Rough figures, taken from calculations and perturbed at random.

Based on approximate r2SCAN, the E(impurity in Ge) − E(impurity in Si) for C_Ge or C_Si at the Ge/Si(110) interface (1.59×10¹⁴ per cm²) is estimated at about 0.2 eV.
Within the approximate r2SCAN approximation, the dopant energy in bulk Al₀.₂₅Ga₀.₇₅N relative to bulk GaN for Al₀.₂₅Ga₀.₇₅N on (0001) GaN with O substitution for N at the interface (2.85×10¹⁴ per cm²) takes the value -0.05 eV.
Result for C in place of As at the interface of AlAs on GaAs(001) (1.56×10¹⁴ per cm²), approximate HSE06 level, dopant energy in bulk AlAs relative to bulk GaAs: -0.48 eV.
In this work, the dopant energy in bulk Al₀.₂₅Ga₀.₇₅N relative to bulk GaN for Al₀.₂₅Ga₀.₇₅N on (0001) GaN with As substitution for N at the interface (2.85×10¹⁴ per cm²) at the approximate r2SCAN level is about 0.3 eV.
When interstitial Li at the Ge/Si₀.₂₅Ge₀.₇₅(001) interface (1.59×10¹⁴ per cm²) (remark: the alloy is an ordered stand-in) is treated with approximate r2SCAN, the E(solute in Ge) − E(solute in Si₀.₂₅Ge₀.₇₅) is 0.1 eV.
Using approximate HSE06, we find that the dopant energy in bulk Al₀.₅Ga₀.₅As relative to bulk GaAs for Al- or Ga-site Sn at the Al₀.₅Ga₀.₅As-on-GaAs(001) interface (1.56×10¹⁴ per cm²) is about -0.15 eV.
Q: What is the approximate HSE06 dopant energy in bulk Al₀.₂₅Ga₀.₇₅As relative to bulk GaAs for Al- or Ga-site Ge at the Al₀.₂₅Ga₀.₇₅As-on-GaAs(001) interface (1.56×10¹⁴ per cm²)? A: about 0.0 eV.
What does approximate HSE06 give for the E(solute in Ge) − E(solute in Si₀.₂₅Ge₀.₇₅) of interstitial Cu at the Ge/Si₀.₂₅Ge₀.₇₅(001) interface (1.59×10¹⁴ per cm²) (remark: another sort of site lies lower; the alloy is an ordered stand-in)? 0.23 eV.
